Surrogate-model predictions.

compound; symmetry; system; theory; remark; result
(111)-oriented TiSn3 surface; Pm-3m; -; ML-RPBE; -; ΔE_O (RPBE) -0.72 eV
Ir2WGe6; C222; -; ML-PBEsol; -; B0 175 GPa
amorphous Ti61Ge21Cu18 oxide; -; -; ML-r²SCAN+rVV10; a learned potential made the glass; Young's modulus 99 GPa
TlOsH2F8; Cmc21; -; ML-r²SCAN+rVV10; -; conduction-band effective mass 25.8 m0
BaTiO3 (100) (Amm2)/Nb2Se9 (010) (P-1); -; -; ML-r²SCAN+rVV10; this method failed a lab check; work of separation per unit area 0.57 J/m^2
a-Ta0.6Pr0.4O2.1/Si stack; -; -; ML-r²SCAN with hybrid band edges; "a learned potential made the glass; this method failed a lab check; 4f levels left out"; electron injection barrier 1.23 eV
InCrBr3; P21/c; -; ML-r²SCAN+U; -; estimated electronic band gap 1.29 eV
FeNb on a-Al2O3; -; -; ML-r²SCAN; a learned potential made the glass; ideal work of separation with unrelaxed surfaces 2.56 J/m^2
YN; Fm-3m; Mg-on-Y substitution; ML-DD-RSH-CAM; further charges may be stable; acceptor ionization energy (-/0) 0.00 eV
RbScF4; C2/c; temperature: 300 K; ML-r²SCAN+rVV10; -; lattice thermal conductivity κ_pure of isotopically pure material 1.69 W/m·K
CuFe2GaTe4; I-42m; -; ML-r²SCAN+rVV10; -; conduction-band effective mass 1.75 m0
Ba6Sn3Sb8; C2/m; -; ML-r²SCAN+rVV10; -; estimated electronic band gap 0.00 eV